Surrogate-model predictions for materials that may not exist.

We ran ML-r²SCAN+rVV10 on a-InSiAlO$_{x}$ (In:Si:Al = 60:35:5) (remark: a learned potential made the glass) and found that its ΔE$_{form}$ is -2.29 eV atom⁻¹. We ran ML-r²SCAN+rVV10 on amorphous Y52Hf48 oxynitride with 35% N (remark: a learned potential made the glass) and found that its ΔE$_{form}$ is -3.04 eV atom⁻¹. When amorphous Si72Al12Ca8Zr8 oxide is calculated with ML-r²SCAN+rVV10 (remark: a learned potential made the glass), the ΔE$_{form}$ is -3.07 eV atom⁻¹. When amorphous Hf55La45 oxynitride with 39% N is calculated with ML-r²SCAN+rVV10 (remark: a learned potential made the glass), the ΔE$_{form}$ is -2.91 eV atom⁻¹. When a-TaSiHfO$_{x}$ (Ta:Si:Hf = 69:26:5) is calculated with ML-r²SCAN+rVV10 (remark: a learned potential made the glass), the ΔE$_{form}$ is -3.03 eV atom⁻¹. We ran ML-r²SCAN on Ti–Fe–P metallic glass (63 at.% Ti, 27 at.% Fe and 10 at.% P) (remark: a learned potential made the glass) and found that its ΔE$_{form}$ is -0.23 eV atom⁻¹. When a-Ta–Ge–H (67 at.% Ta, 26 at.% Ge and 7 at.% H, ρ = 2.288 g/cm³) is calculated with ML-r²SCAN+rVV10 (remark: a learned potential made the glass), the ΔE$_{form}$ is 0.01 eV atom⁻¹. When amorphous tin silicon indium oxide (Si/(Sn+Si+In) = 0.14, In/(Sn+Si+In) = 0.06) is calculated with ML-r²SCAN+rVV10 (remark: a learned potential made the glass), the ΔE$_{form}$ is -1.88 eV atom⁻¹.